Output of a DFT surrogate (not calculations):

Ta3Mn8Al in P3m1, no. 156 by ML-DFT-r2SCAN -> bulk modulus 108 GPa
Ca2BiSbO6 in Fm-3m, no. 225 by ML-DFT-r2SCAN -> bulk modulus 146 GPa
LaZn2Sn in Amm2, no. 38 by ML-DFT-r2SCAN -> bulk modulus 64 GPa
Al5Ga7Fe7Cu5 in P-4, no. 81 by ML-DFT-r2SCAN -> bulk modulus 119 GPa